Q: What does ML-r2SCAN with HSE06's shift give for amorphous Si62B38 oxynitride with 47% N (remark: a learned potential made the glass; this method failed a lab check)?
A: The refractive index at 633 nm is 1.698.

Q: What does ML-r2SCAN with HSE06's shift give for amorphous Sn62Hf26Zn12 oxide (remark: a learned potential made the glass; this method failed a lab check)?
A: The refractive index at 633 nm is 2.055.

Task: estimate the ML-r2SCAN with HSE06's shift result for hafnium titanium niobium oxide glass (Hf₀.₉₂Ti₀.₀₄Nb₀.₀₄O₂.₀₂) (remark: a learned potential made the glass; this method failed a lab check).
Answer: refractive index at 633 nm 2.115

Task: estimate the ML-r2SCAN with HSE06's shift result for Ga-Lu-O glass (cation ratio Ga:Lu = 65:35) (remark: a learned potential made the glass; this method failed a lab check).
Answer: refractive index at 633 nm 1.915

Task: estimate the ML-r2SCAN with HSE06's shift result for amorphous Nb69Mg21P10 oxide (remark: a learned potential made the glass; this method failed a lab check).
Answer: refractive index at 633 nm 2.015

Q: What does ML-r2SCAN with HSE06's shift give for Nb-N glass (33 at.% N, balance Nb, ρ = 2.700 g/cm³) (remark: a learned potential made the glass; this method failed a lab check)?
A: The refractive index at 633 nm is 2.75.

Q: What does ML-r2SCAN with HSE06's shift give for yttrium magnesium oxide glass (Y₀.₇₄Mg₀.₂₆O₁.₃₇) (remark: a learned potential made the glass; this method failed a lab check)?
A: The refractive index at 633 nm is 1.943.

Q: What does ML-r2SCAN with HSE06's shift give for AlSiON glass (28.1 at.% Al, 12 at.% Si, 47.3 at.% O and 12.6 at.% N) (remark: a learned potential made the glass; this method failed a lab check)?
A: The refractive index at 633 nm is 1.725.

Q: What does ML-r2SCAN with HSE06's shift give for silicon strontium indium oxide glass (Si₀.₇₂Sr₀.₁₅In₀.₁₃O₁.₇₈₅) (remark: a learned potential made the glass; this method failed a lab check)?
A: The refractive index at 633 nm is 1.585.

Task: estimate the ML-r2SCAN with HSE06's shift result for tantalum yttrium oxide glass (Ta₀.₈₄Y₀.₁₆O₂.₃₄) (remark: a learned potential made the glass; this method failed a lab check).
Answer: refractive index at 633 nm 2.083

Task: estimate the ML-r2SCAN with HSE06's shift result for HfLuON glass (24 at.% Hf, 12.9 at.% Lu, 54.2 at.% O and 8.8 at.% N) (remark: a learned potential made the glass; this method failed a lab check).
Answer: refractive index at 633 nm 2.151

Q: What does ML-r2SCAN with HSE06's shift give for Al–Mg–B–O glass (21.6 at.% Al, 11.9 at.% Mg, 8.9 at.% B and 57.6 at.% O) (remark: a learned potential made the glass; this method failed a lab check)?
A: The refractive index at 633 nm is 1.624.

Q: What does ML-r2SCAN with HSE06's shift give for amorphous In54Sn28Si18 oxide (remark: a learned potential made the glass; this method failed a lab check)?
A: The refractive index at 633 nm is 1.979.

Task: estimate the ML-r2SCAN with HSE06's shift result for amorphous Si64Hf19Y17 oxide (remark: a learned potential made the glass; this method failed a lab check).
Answer: refractive index at 633 nm 1.674

Q: What does ML-r2SCAN with HSE06's shift give for amorphous Al69Fe24La7 oxide (remark: a learned potential made the glass; this method failed a lab check)?
A: The refractive index at 633 nm is 1.818.

Q: What does ML-r2SCAN with HSE06's shift give for tantalum hafnium niobium zirconium oxide glass (Ta₀.₇₆Hf₀.₁₄Nb₀.₀₅Zr₀.₀₅O₂.₄₀₅) (remark: a learned potential made the glass; this method failed a lab check)?
A: The refractive index at 633 nm is 2.108.

Task: estimate the ML-r2SCAN with HSE06's shift result for TaLaON glass (21 at.% Ta, 15.9 at.% La, 36.6 at.% O and 26.5 at.% N) (remark: a learned potential made the glass; this method failed a lab check).
Answer: refractive index at 633 nm 2.362

Task: estimate the ML-r2SCAN with HSE06's shift result for silicon magnesium boron oxide glass (Si₀.₅Mg₀.₂₆B₀.₂₄O₁.₆₂) (remark: a learned potential made the glass; this method failed a lab check).
Answer: refractive index at 633 nm 1.523

Q: What does ML-r2SCAN with HSE06's shift give for WSiZrON glass (15.2 at.% W, 11.6 at.% Si, 5.5 at.% Zr, 44 at.% O and 23.7 at.% N) (remark: a learned potential made the glass; this method failed a lab check)?
A: The refractive index at 633 nm is 2.160.

Q: What does ML-r2SCAN with HSE06's shift give for germanium indium gallium oxide glass (Ge₀.₄₃In₀.₃₁Ga₀.₂₆O₁.₇₁₅) (remark: a learned potential made the glass; this method failed a lab check)?
A: The refractive index at 633 nm is 1.898.

Q: What does ML-r2SCAN with HSE06's shift give for silicon zinc aluminum oxide glass (Si₀.₅₅Zn₀.₂₈Al₀.₁₇O₁.₆₃₅) (remark: a learned potential made the glass; this method failed a lab check)?
A: The refractive index at 633 nm is 1.586.

Q: What does ML-r2SCAN with HSE06's shift give for indium germanium silicon oxide glass (In₀.₄₃Ge₀.₃₂Si₀.₂₅O₁.₇₈₅) (remark: a learned potential made the glass; this method failed a lab check)?
A: The refractive index at 633 nm is 1.816.

Task: estimate the ML-r2SCAN with HSE06's shift result for lanthanum zirconium tantalum oxide glass (La₀.₅₇Zr₀.₃₇Ta₀.₀₆O₁.₇₄₅) (remark: a learned potential made the glass; this method failed a lab check).
Answer: refractive index at 633 nm 2.103

Task: estimate the ML-r2SCAN with HSE06's shift result for AlHfON glass (43.2 at.% Al, 1.3 at.% Hf, 31.6 at.% O and 23.9 at.% N) (remark: a learned potential made the glass; this method failed a lab check).
Answer: refractive index at 633 nm 1.880

Q: What does ML-r2SCAN with HSE06's shift give for hafnium zirconium aluminum oxide glass (Hf₀.₅₉Zr₀.₂₄Al₀.₁₇O₁.₉₁₅) (remark: a learned potential made the glass; this method failed a lab check)?
A: The refractive index at 633 nm is 2.068.

Task: estimate the ML-r2SCAN with HSE06's shift result for amorphous Zn89Se11 oxide (remark: a learned potential made the glass; this method failed a lab check).
Answer: refractive index at 633 nm 2.025

Q: What does ML-r2SCAN with HSE06's shift give for hafnium barium silicon tantalum oxide glass (Hf₀.₄₃Ba₀.₃₇Si₀.₁₇Ta₀.₀₃O₁.₆₄₅) (remark: a learned potential made the glass; this method failed a lab check)?
A: The refractive index at 633 nm is 1.855.

Q: What does ML-r2SCAN with HSE06's shift give for tin indium aluminum zinc oxide glass (Sn₀.₅₅In₀.₃₁Al₀.₀₉Zn₀.₀₅O₁.₇₅) (remark: a learned potential made the glass; this method failed a lab check)?
A: The refractive index at 633 nm is 2.059.

Task: estimate the ML-r2SCAN with HSE06's shift result for zirconium silicon aluminum titanium oxide glass (Zr₀.₂₉Si₀.₂₉Al₀.₂₆Ti₀.₁₆O₁.₈₇) (remark: a learned potential made the glass; this method failed a lab check).
Answer: refractive index at 633 nm 1.871

Q: What does ML-r2SCAN with HSE06's shift give for bismuth hafnium niobium oxide glass (Bi₀.₆₈Hf₀.₁₇Nb₀.₁₅O₁.₇₃₅) (remark: a learned potential made the glass; this method failed a lab check)?
A: The refractive index at 633 nm is 2.320.

Q: What does ML-r2SCAN with HSE06's shift give for amorphous Si59Mg25Zr10Th6 oxynitride with 56% N (remark: a learned potential made the glass; this method failed a lab check)?
A: The refractive index at 633 nm is 1.977.

Q: What does ML-r2SCAN with HSE06's shift give for amorphous As79W21 oxynitride with 57% N (remark: a learned potential made the glass; this method failed a lab check)?
A: The refractive index at 633 nm is 2.303.